Machine-learning estimates, not calculations

According to surrogate r2SCAN+rVV10, A15 Nb₃Te(110) deposited on cubic Mg₂Ge(110) (remark: this method failed a lab check: work of separation) has a work of separation of 2.6 J/m².
According to surrogate r2SCAN+rVV10, cubic LaRu₂(100) deposited on MoSi2-type TaNi₂(110) has a work of separation of 3.6 J/m².
At the surrogate r2SCAN+rVV10 level, P63/mmc Co(10-10) on Fm-3m Pd(100) shows a work of separation of 3.6 J/m².
According to surrogate r2SCAN+rVV10, P42/mnm TaO2(110) on Fm-3m ErAs(100) has a work of separation of 1.4 J/m².
At the surrogate r2SCAN+rVV10 level, I4/mmm WSi2(110) on P63/mmc Cd(10-11) shows a work of separation of 2 J/m².
At the surrogate r2SCAN+rVV10 level, RuAl(110) bonded to Nb-terminated NbB₂(0001) (remark: this method has passed no lab check, and failed one on pairs that react) shows a work of separation of 5.2 J/m².
According to surrogate r2SCAN+rVV10, body-centered tetragonal In(110) deposited on tetragonal PrOI(001) (remark: this method failed a lab check: work of separation) has a work of separation of 0.2 J/m².
At the surrogate r2SCAN+rVV10 level, orthorhombic Ag₃AsS₄(110) deposited on monoclinic Ba₃P₁₄(010) shows a work of separation of 0.7 J/m².
At the surrogate r2SCAN+rVV10 level, trigonal BaSb₂O₆(11-20) deposited on orthorhombic Sn₂S₃(001) shows a work of separation of 0.4 J/m².
According to surrogate r2SCAN+rVV10, cubic NaF(100) deposited on trigonal SnS₂(0001) has a work of separation of 0.3 J/m².
At the surrogate r2SCAN+rVV10 level, orthorhombic PdGe(011) deposited on CrB-type NiB(010) shows a work of separation of 2 J/m².
At the surrogate r2SCAN+rVV10 level, C2/m TaSb2(10-1) on P42/mnm MoO2(100) shows a work of separation of 0.5 J/m².